Machine-learning estimates, not calculations

FeAl3Si2(001) covered by Mo2N(001); estimated r2SCAN+rVV10; separation work: 3.7 J/m^2
AlSb(110) covered by Ni3Se2(10-11); estimated r2SCAN+rVV10 (remark: this method failed a lab check: work of separation); separation work: 0.9 J/m^2
RbTbSe2(10-14) covered by RbHoSe2(10-14); estimated r2SCAN+rVV10; separation work: 0.9 J/m^2
Tm2O2S(0001) covered by Ti3Se4(10-10); estimated r2SCAN+rVV10 (remark: this method failed a lab check: work of separation); separation work: 1.4 J/m^2
Fe(110) covered by Hf5Al3N(10-11); estimated r2SCAN+rVV10; separation work: 3.5 J/m^2
ZrRh3(100) covered by AlB2-type YSi2(10-11); estimated r2SCAN+rVV10; separation work: 4.6 J/m^2
trigonal La2O3(0001) covered by FePd(001); estimated r2SCAN+rVV10 (remark: this method failed a lab check: work of separation); separation work: 1.8 J/m^2
MoP2(010) covered by TaN(11-20) [P-62m]; estimated r2SCAN+rVV10; separation work: 1.2 J/m^2
YAg(110) covered by α-W(110); estimated r2SCAN+rVV10; separation work: 3.3 J/m^2
TiN(001) on ZnWO4(010) (wolframite structure); estimated r2SCAN+rVV10 (remark: this method failed a lab check: a work of adhesion's change between two substrates); ideal work of separation (W_sep): 0.9 J/m^2
Fm-3m YSe(100) on P63/mmc Zr(0001); estimated r2SCAN+rVV10; separation work: 1.9 J/m^2
La(111)/HfGeO4(001); estimated r2SCAN+rVV10 (remark: this method failed a lab check: a work of adhesion's change between two substrates); ideal work of separation (W_sep): 3 J/m^2